# Estimates from a network trained on simulations for real and hypothetical materials

ML-r2SCAN+rVV10 run on Rb4SnSiSe6 (P1) finished: mh* = 5 m0
ML-r2SCAN+rVV10 run on Zn7Si7Sn7Br2O38 (P-1) finished: mh* = 9 m0
ML-r²SCAN run on tetragonal LiNH2 (I-4) finished: mh* = 3 m0
ML-r²SCAN run on ZnGeWO6 (P-31c) finished: mh* = 2.2 m0
ML-r²SCAN run on triclinic MgNaK2B5O10 (P-1) finished: mh* = 13 m0
ML-r²SCAN run on orthorhombic FeCd3Zn2Te3S3 (Pma2) finished: mh* = 2.5 m0
ML-r2SCAN+U run on trigonal strontium cadmium fluoride Sr2CdF6 (P-3) finished: mh* = 9 m0
ML-r²SCAN run on Rb2SiSc4O9 (C2) finished: mh* = 6 m0
ML-r²SCAN run on trigonal AcScTeO6 (P-31c) finished: mh* = 4 m0
ML-r2SCAN+rVV10 run on triclinic SrSbSe2F (P-1) finished: mh* = 1.4 m0
ML-r²SCAN run on orthorhombic barium zinc rhenium oxide Ba2ZnRe6O24 (Pna21) finished: mh* = 26 m0
ML-r²SCAN run on rhombohedral lithium aluminum oxide LiAlO2 (R-3m) finished: mh* = 2.1 m0
ML-r2SCAN+rVV10 run on La2CuSbS5 (Pnma) finished: mh* = 2.0 m0
ML-r²SCAN run on Na2ZnV2O7 (P-421m) finished: mh* = 5 m0
ML-r²SCAN run on tetragonal Sr4GeTe2 (I-42d) finished: mh* = 0.9 m0
ML-r2SCAN+rVV10 run on CsCa4Ga2SbAs4 (C2/c) finished: mh* = 0.5 m0
ML-r2SCAN+rVV10 run on monoclinic sodium lead plutonium oxide Na2PbPuO4 (P2/m) finished: mh* = 1.6 m0
ML-r2SCAN+rVV10 run on YI3 (R-3) finished: mh* = 1.1 m0
ML-r²SCAN run on FrKCaB3H13 (P21212) finished: mh* = 5 m0
ML-r2SCAN+rVV10 run on rhombohedral francium dysprosium selenide FrDySe2 (R-3m) finished: mh* = 0.7 m0
ML-r2SCAN+rVV10 run on trigonal strontium yttrium indium bromide SrYInBr6 (P-31c) finished: mh* = 0.8 m0
ML-r²SCAN run on monoclinic K3As3O6N3H3·H2O (C2) finished: mh* = 15 m0
ML-r²SCAN run on triclinic C10H11BrO2 (P-1) finished: mh* = 8 m0
ML-r2SCAN+rVV10 run on orthorhombic C2H7N4KO2 (Pnma) finished: mh* = 9 m0
ML-r2SCAN+rVV10 run on La3PrSe6 (Pnnm) finished: mh* = 0.7 m0
ML-r2SCAN+rVV10 run on orthorhombic strontium magnesium gallium selenide Sr7MgGa16Se32 (Cmcm) finished: mh* = 1.8 m0
ML-r2SCAN+rVV10 run on orthorhombic CsPSeS2 (Immm) finished: mh* = 1.6 m0
ML-r2SCAN+U run on Lu2Ga2MoO9 (P63cm) finished: mh* = 5 m0
ML-r²SCAN run on Sr2MnSi2PdO10 (Pnma) finished: mh* = 7 m0
ML-r2SCAN+U run on rhombohedral MnCrTiN3O12 (R3c) finished: mh* = 8 m0
ML-r2SCAN+rVV10 run on Sr6Si2NF (Fm-3m) finished: mh* = 0.16 m0
ML-r²SCAN run on triclinic gold lanthanum oxide AuLa3O6 (P-1) finished: mh* = 2.6 m0